Estimates for ideal, clean interfaces

formula & functional & remark & interface separation energy [J/m²] \\
\hline
TiW(100) [bcc (100)]/InSb(110) interface & estimated r2SCAN+rVV10 & this method failed a lab check: work of separation & 2.29 \\
ThGe(100)/Ti8C5(0001) interface & estimated r2SCAN+rVV10 & - & 3.04 \\
RuAl(100)/Cr5B3(112) interface & estimated r2SCAN+rVV10 & - & 5.84 \\
Cu(111)/PaAs2(001) interface & estimated r2SCAN+rVV10 & - & 2.05 \\